These notes report only estimates from a machine-learned model of what the named methods would give, not calculations or measurements. Some random noise has been added.

We report the ML-predicted HSE06 binding energy (cost of moving the two defects far apart, all species neutral) for an interstitial Nb atom paired with the Ti_Ge substitutional defect at nearest-neighbour distance in Ge as 1.4 eV.
For a single W adatom adjacent to an extra Pt atom on the monolayer in monolayer MoS2, ML-predicted HSE06 gives the pair binding strength (energy by which the neutral pair lies below its separate neutral constituents) as 1.8 eV.
Here the film-substrate work of separation (including relaxation, with the impurity remaining on the surface where it is more stable) for the Ag(111)-on-CuAl2-type Ni2B(112) interface carrying Cl at a dose of 2.8e14 cm^-2 (remark: not checked against measurements) is given by ML-predicted r2SCAN as 0.9 J/m².
Going by ML-predicted r2SCAN+rVV10, the relaxed film-substrate work of separation for the Ir(111)/delafossite-type PtCoO2(11-20) junction incorporating 4.3 N atoms per square nanometre (remark: this method has passed no lab check, and failed one on pairs that react) should be 1.8 J/m2.
[ML-predicted r2SCAN] The relaxed work of separation (cost per unit area of detaching the film, with the impurity on the more favourable face) for the NiAl(110)/Sc2O3(110) (bixbyite structure) interface after the addition of 2.9 atoms of S per square nanometre (remark: not checked against measurements) is about 0.5 J/m².
At the ML-predicted HSE06 level, the neutral complex binding energy for the 1NN complex of Sr on the Cd sublattice with the C_Te substitutional defect in CdTe (F-43m) is 0.5 eV.
ML-predicted r2SCAN puts the segregation energy (dopant energy at the best interface site minus that inside the semiconductor) for one Zn atom in an interstitial position at the interface of NbGe2 on Si(110) (remark: an idealized interface) at -2.2 eV.
Our ML-predicted HSE06 estimate of the defect-pair binding energy (all species neutral, positive for attraction) for the Bi-on-S substitution immediately neighbouring the V_S defect in monolayer WS2 is 1.0 eV.
Q: What is the ML-predicted r2SCAN+rVV10 work of separation (relaxed, with the impurity staying on whichever surface gives the lower energy) for Cu(111) bonded to TaN-ended ε-TaN-type TaN(11-21) with 5.7 N atoms per square nanometre in between (remark: this method has passed no lab check, and failed one on pairs that react)? A: 1.7 J/m2.
This section concerns a vacant O site as a nearest neighbour of In occupying one Zr site in ZrO2, whose binding energy (drop in energy from two distant neutral defects to one neutral pair) in ML-predicted HSE06 is 4.0 eV.
Note on substitutional Se next to interstitial Fe in Si: association energy (energy released on pairing, with all species neutral) with ML-predicted HSE06 is 0.7 eV.
Turning to an interface between Ti2In5 and Si(001) containing the Ga_Si substitutional defect (remark: an idealized interface), the ML-predicted r2SCAN segregation energy (dopant energy at the best interface site minus that inside the semiconductor) amounts to -0.69 eV.
We consider B on the Sr sublattice and a vacant Sr site in adjacent positions in the SrTiO3 lattice (remark: all defects neutral), for which the ML-predicted HSE06 binding energy is 2.8 eV.
